Surrogate-model predictions for possibly hypothetical materials (not simulated directly).

According to ML-r2SCAN, Au2 Ba1 Ca3 Ga1 Sr2 (P42/nnm) has an intraband plasma frequency of 2.42 eV. At the ML-r2SCAN level, the (11-1) surface of Mn2MoO6 (Cm) shows a surface energy of 0.49 J/m². At the ML-r²SCAN+U level, Ni1 O2 (Pnnm) (remark: without LO-TO splitting) shows a highest optical phonon frequency at Γ of 760 cm⁻¹. According to ML-r2SCAN, Mo4 Na5 O16 Y1 (I41/a) (remark: without LO-TO splitting) has a highest optical phonon frequency at Γ of 944 cm⁻¹.